Values estimated by a neural network for possibly hypothetical materials (not calculations):

formula & functional & remark & E-modulus [GPa] \\
\hline
amorphous Ca58Si33Al9 oxynitride with 28% N & ML-r2SCAN+rVV10 & a learned potential made the glass & 93 \\
Sb13Se81S6 glass (at.%) & ML-r2SCAN+rVV10 & a learned potential made the glass & 13.7 \\
amorphous Ti42Hf31Al27 oxide & ML-r2SCAN+rVV10 & a learned potential made the glass & 140 \\
amorphous Ca58Sr42 oxide & ML-r2SCAN+rVV10 & a learned potential made the glass & 58 \\
(Ga2O3)0.802(TiO2)0.198 glass & ML-r2SCAN+rVV10 & a learned potential made the glass & 115 \\
amorphous Mo44Al33W23 & ML-r2SCAN meta-GGA & a learned potential made the glass; the modulus is about 15% above a fully relaxed glass's & 180 \\
amorphous As20Ga15Sn65 & ML-r2SCAN+rVV10 & a learned potential made the glass & 46.3 \\
(Al2O3)0.205(HfO2)0.386(SiO2)0.313(ZrO2)0.096 glass & ML-r2SCAN+rVV10 & a learned potential made the glass & 119 \\
amorphous Te76Si20Al4 oxide & ML-r2SCAN+rVV10 & a learned potential made the glass & 48.8 \\
amorphous W78Zn22 & ML-r2SCAN meta-GGA & a learned potential made the glass; the modulus is about 15% above a fully relaxed glass's & 196 \\
amorphous Y49Cu27Ta24 oxide & ML-r2SCAN+rVV10 & a learned potential made the glass & 105 \\
amorphous Mo73La20Ti7 oxynitride with 38% N & ML-r2SCAN+rVV10 & a learned potential made the glass & 100 \\
(ZnO)0.45(WO3)0.34(GeO2)0.21 glass & ML-r2SCAN+rVV10 & a learned potential made the glass & 54 \\
(Bi2O3)0.342(SiO2)0.416(TiO2)0.242 glass & ML-r2SCAN+rVV10 & a learned potential made the glass & 62 \\
(TeO2)0.663(ZrO2)0.284(La2O3)0.053 glass & ML-r2SCAN+rVV10 & a learned potential made the glass & 55 \\
(In2O3)0.556(Al2O3)0.296(WO3)0.148 glass & ML-r2SCAN+rVV10 & a learned potential made the glass & 110 \\